Source of all values: a machine-learned model estimating the named method's output, not calculations or measurements. Some random noise has been added.

For the Ag (111)/InTaO4 (010) junction incorporating 11.4 atoms/nm² of S (remark: not checked against measurements), ML-estimated r²SCAN gives the impurity-modified work of separation as 0.1 J m-2.
With exchange and correlation described by ML-estimated r2SCAN+rVV10, the relaxed film-substrate work of separation for the Co (0001)/Ti-terminated Ti5Si3 (0001) stack with 4.2 S atoms per square nanometre between the layers (remark: this method has passed no lab check, and failed one on pairs that react) is 2.23 J m-2.
The ML-estimated r2SCAN+rVV10 data give the work of separation after relaxation for the CuAu (101)-on-Cu2O (111) interface carrying O at 0.38 monolayer coverage (remark: this method failed a lab check: a work of adhesion's change between two substrates) as 1.3 J m-2.
ML-estimated r2SCAN+rVV10 | a layer of Sn (100) on a substrate of NbO (110) with H at 4.7 atoms per nm² sandwiched between them (remark: this method has passed no lab check, and failed one on pairs that react) | work of separation (relaxed separated slabs minus the joined interface, per unit area, with the impurity on its preferred side) | 1.5 J m-2
Our ML-estimated r2SCAN+rVV10 estimate of the relaxed interfacial work of separation for In (101)/Al-terminated AlB2 (0001) with 7.2 F atoms per square nanometre between film and substrate (remark: this method has passed no lab check, and failed one on pairs that react) is 0.58 J m-2.
Property: relaxed work of separation; system: the TiN (001)-on-RuSi (110) interface carrying Mg at a coverage of 0.58 ML (remark: this method has passed no lab check, and failed one on pairs that react); ML-estimated r2SCAN+rVV10 value: 1.6 J m-2.
The ML-estimated r2SCAN+rVV10 value of the work of separation (relaxed separated slabs minus the joined interface, per unit area, with the impurity on its preferred side) for a layer of Sn (100) on a substrate of 4H-structured SiC (11-20) with O at an areal density of 7.5 nm^-2 sandwiched between them (remark: this method failed its lab check) is 3.23 J m-2.
In the case of the Ag (111)/C-terminated WC (0001) boundary decorated with 5.9e14 S atoms per square centimetre (remark: not checked against measurements), the work of adhesion (energy per area to part the interface into relaxed surfaces, leaving the impurity where the energy is lower) from ML-estimated r²SCAN is 0.6 J m-2.
The separation energy per unit area (after relaxation, impurity kept on the side that minimizes the energy) that ML-estimated r2SCAN+rVV10 assigns to Cr (110) bonded to TaN-terminated ε-TaN-structured TaN (11-21) with 4.3e14 B atoms per square centimetre in between (remark: this method has passed no lab check, and failed one on pairs that react) is 3.51 J m-2.
Applied to Pd (001) on PtCoO2 (01-12) with Mn at a coverage of 0.33 ML between them (remark: not checked against measurements), ML-estimated r²SCAN gives the work of separation after relaxation as 2.0 J m-2.
The short answer is that the ML-estimated r²SCAN work of separation (relaxed separated slabs minus the joined interface, per unit area, with the impurity on its preferred side) for the Ru (0001)/B-terminated NbB2 (0001) interface after the addition of an amount of Mn equivalent to 0.67 ML (remark: not checked against measurements) is 3.9 J m-2.
The work of separation (relaxed separated slabs minus the joined interface, per unit area, with the impurity on its preferred side) that ML-estimated r²SCAN assigns to the Ag (001)/MgF2 (110) junction incorporating an amount of C equivalent to 1/3 ML (remark: not checked against measurements) is 0.1 J m-2.
